Predictions of a model fitted to DFT for known or invented materials

| Crystal | Symmetry | System | Method | Remark | Result |
|---|---|---|---|---|---|
| TiSi | Pnma | paired Si-on-Ti and Ti-on-Si antisites, charge: 0 | ML-r2SCAN meta-GGA | - | energy to exchange two nearby atoms 4.8 eV |
| La8Zr15Ge2Rh | R-3m | (01-18) face | ML-r2SCAN meta-GGA | - | surface energy 1.2 J/m2 |
| PdZn on a 3C-SiC(110) substrate | - | - | ML-r2SCAN with HSE06 band edges | this method failed a lab check | electron barrier 0.7 eV |
| Ca6Ga2MoP2IrSe9 | R3m | - | ML-r2SCAN meta-GGA | - | electronic permittivity by r2SCAN 9 |